GeSbTeS glass (atomic ratio Ge:Sb:Te:S = 25:15:28:32) / ML-r2SCAN+rVV10 (remark: a learned potential made the glass) / energy of formation from the elements: -0.10 eV per atom
D022 NbGa₃(001)/rhombohedral RbLaO₂(101̄4), fit 2 / ML-r2SCAN+rVV10 with HSE06 band edges (remark: this method failed a lab check) / Schottky barrier Φn: 1.38 eV
K₂SrP₄O₁₂ (I4̄), Lu substituting for Sr, in the growth that favours it most / ML-r2SCAN with HSE06 band edges (remark: further charges may be stable) / ΔHf (EF = E_VBM + Eg/2): 0.34 eV
LiYTe₂ (Pmmn), at 300 K / ML-r2SCAN+rVV10 / phonon thermal conductivity of the isotopically pure crystal: 2.22 W m-1 K-1
In–Si–Te–O glass (21.4 at.% In, 10 at.% Si, 5.5 at.% Te and 63.1 at.% O) / ML-r2SCAN (remark: a learned potential made the glass) / low-frequency dielectric constant: 12.5
Ba₅AuI₅ (C2/m) / ML-r2SCAN+rVV10 / E_form: -1.57 eV per atom
CrAs₂ (2 0 1̄) (C2/m) / ML-r2SCAN / H adsorption energy (r2SCAN): 0.09 eV
interface of Ba₀.₅Pb₀.₅TiO₃ with SrHf₀.₇₅Sn₀.₂₅O₃, coherently strained to (001)-oriented Sr₀.₅Pb₀.₅TiO₃ / an ML model of a dielectric-dependent hybrid + SOC (remark: this method failed a lab check) / band offset VBM(Ba₀.₅Pb₀.₅TiO₃) − VBM(SrHf₀.₇₅Sn₀.₂₅O₃): 1.52 eV